compound & symmetry & theory & γ$_{surf}$ [J/m^2] \\
\hline
(101)-oriented Mn$_{2}$CrSe$_{4}$ surface & #1 & ML-DFT-r2SCAN & 0.38 \\
(010)-oriented Cd$_{3}$AlO$_{4}$ surface & #31 & ML-DFT-r2SCAN & 0.68 \\
(10$\bar{1}$2)-oriented Yb$_{2}$Fe$_{12}$P$_{7}$ surface & #174 & ML-DFT-r2SCAN & 1.61 \\
(001)-oriented V$_{8}$MoTi$_{2}$Ge surface & #2 & ML-DFT-r2SCAN & 2.29 \\